Estimated by a model fitted to DFT

We ran ML-estimated r2SCAN+rVV10 on cubic LaMg3 (110) on a rhombohedral LaAlO3 (11-20) substrate (remark: this method failed a lab check: work of separation) and found that its work of separation (WoS) is 1.77 J/m^2.